## NbSbPdO<sub>6</sub> [P-1]
ML-r2SCAN+U results
formation energy: -1.88 eV per atom

## BaW<sub>3</sub>O<sub>10</sub> [P2<sub>1</sub>/c]
ML-r2SCAN+U results
shear modulus: 40.9 GPa

## a-SiO<sub>2</sub>/a-HfO<sub>2</sub> heterostructure with a ternary oxide interlayer of 75 cation% V and 25 cation% Al
ML-r²SCAN results
remark: a learned potential made the glass; this method failed a lab check; the HfO2 is largely crystalline
threshold shift: -0.069 V

## Sr<sub>2</sub>SiS<sub>4</sub> [P2<sub>1</sub>/m], Si interstitial
ML-r2SCAN+rVV10 with HSE06 band edges results
remark: further charges may be stable
transition level above valence band (0/-1): 2.63 eV

## BeGa<sub>2</sub>N<sub>2</sub> [Cm]
ML-r²SCAN results
formation energy: -0.62 eV per atom

## Cu3ZnO4 [C222], O migration by the vacancy mechanism, charge: -2, path: the easiest
ML-r2SCAN on a learned potential's paths results
migration barrier: 1.04 eV

## Hf2TiC2N4 [Pm]
ML-HSE results
predicted band gap: 0.00 eV

## Ag<sub>2</sub>CdSnSe<sub>2</sub>S<sub>2</sub> [Fmm2]
ML-r²SCAN results
shear modulus: 13.8 GPa

## C<sub>12</sub>H<sub>10</sub>S<sub>2</sub>CdOs<sub>2</sub>O<sub>4</sub> [Cmme]
ML-r2SCAN+rVV10 results
shear modulus: 8.1 GPa

## ordered Ga<sub>0.5</sub>Al<sub>1.5</sub>O<sub>3</sub> [R-3], Mg incorporated on the Ga sublattice
ML-HSE results
remark: further charges may be stable
transition level above valence band (0/-1): 0.72 eV

## BaMnSbF [P4/nmm]
ML-r2SCAN+rVV10 results
remark: without LO-TO splitting
highest zone-center phonon frequency: 250 cm⁻¹

## VN (100)/1L WS<sub>2</sub> contact
ML-r2SCAN+rVV10 results
unrelaxed work of separation: 0.57 J/m²

## defect chalcopyrite ZnAl<sub>2</sub>Se<sub>4</sub>, Se antisite on the Zn site
ML-HSE results
remark: further charges may be stable
transition level above valence band (+1/0): 0.78 eV

## ZnAlPSe [R3m], B incorporated on the Al sublattice, in the growth that favours it most
ML-r2SCAN with HSE06 band edges results
remark: further charges may be stable
formation energy with Fermi level in mid gap: 1.72 eV

## Mg<sub>2</sub>ScTaO<sub>6</sub> [Fm-3m]
ML-r²SCAN results
static dielectric constant: 46.6

## BaBOF3 [P21/c]
ML-r²SCAN results
static dielectric constant: 8.4